According to ML-r²SCAN with HSE06 band edges, RuB2/InP(110) (remark: this method failed a lab check) has a Schottky barrier Φn of 0.2 eV.
According to ML-r2SCAN, NaTm2AlHg2S7 (space group I-4) has a formation energy per atom of -1.4 eV/atom.
At the ML-r²SCAN+rVV10 with HSE06 band edges level, LaScO3(100) with a Rh(111) overlayer shows a Schottky barrier Φn of 2.8 eV.
According to ML-r2SCAN, Y2TiO5 (space group Pnma) has an estimated energy band gap of 3.9 eV.
At the ML-r2SCAN level, glassy In2O3–ZnO–Ga2O3 (48.9 mol% In2O3, 47.3 mol% ZnO, 3.8 mol% Ga2O3) (remark: a learned potential made the glass) shows a static dielectric constant of 15.
According to ML-HSE06, Ba2Mg2ZnNiO6 (space group Cmcm) has an estimated energy band gap of 3.6 eV.
At the ML-r2SCAN level, Ca2CoO5(010) surface (space group C2/c) shows a work function Φ of 5.2 eV.
According to ML-r²SCAN+rVV10 with HSE06 band edges, YVO4(110) with a Fe(110) overlayer has a Schottky barrier Φn of 0.4 eV.
According to ML-r²SCAN+rVV10 with HSE06 band edges, LaInO3(001) with a CuAu(101) overlayer has a Schottky barrier Φn of 1.9 eV.
According to ML-r2SCAN, a-HfSiO4 with a GaY metal gate (remark: a learned potential made the glass; this method failed a lab check) has an EWF of 3.7 eV.
At the ML-r2SCAN level, an isolated Sr impurity in Zr (space group P63/mmc) shows a solution enthalpy referenced to the pure solute element of 1.9 eV.
At the ML-r2SCAN level, Ba3Bi4O12 (space group Im-3) (remark: without LO-TO splitting) shows a highest optical phonon frequency at Γ of 536 cm-1.
According to ML-r²SCAN+rVV10, fcc Au(111) with a cubic CaO(100) overlayer (remark: this method failed a lab check) has an interfacial work of separation of 0.8 J m-2.
According to ML-r2SCAN, Nb3Sn (space group Pm-3m) has a plasma frequency of 4.3 eV.
According to ML-r2SCAN, ordered Zr7Ta0.4Nb0.6 (space group R3m) has an estimated energy band gap of 0.0 eV.
At the ML-r²SCAN with HSE06 band edges level, ScNi/InP(100) (remark: this method failed a lab check) shows a Schottky barrier Φn of 0.1 eV.
According to ML-r²SCAN+rVV10, tetragonal BaCu2O2(100) with a rhombohedral BaSiF6(10-10) overlayer (remark: this method failed a lab check) has an interfacial work of separation of 0.5 J m-2.
According to ML-r2SCAN, IrTc(310) surface (space group Pm-3m) has a work function Φ of 4.7 eV.
At the ML-HSE06 level, Zr4Ti9V3Sb8 (space group P4mm) shows an estimated energy band gap of 0.0 eV.
According to ML-r2SCAN, NbMn4Sc (space group F-43m) has a K0 of 82 GPa.
At the ML-HSE06 level, glassy Ga11Ge7As9Se63S10 (at.%) (remark: a learned potential made the glass) shows an estimated energy gap excluding band tails of 2.1 eV.
According to ML-r²SCAN with HSE06 band edges, Pt3Te4/AlN(0001) (remark: this method failed a lab check) has a Schottky barrier Φn of 2.0 eV.
According to ML-r²SCAN with HSE06 band edges, Ni4B3/Si(100), with Zr segregated at the interface (remark: this method failed a lab check) has a Schottky barrier Φn of 0.4 eV.
According to ML-r2SCAN, Au2InGe (space group P21/m) has a plasma frequency of 6.3 eV.